Task: estimate the ML-r2SCAN meta-GGA result for CrNTe (P2₁3, #198).
Answer: K0 121 GPa

Task: estimate the ML-r2SCAN meta-GGA result for NiCuSn₂ (Pmma, #51).
Answer: K0 106 GPa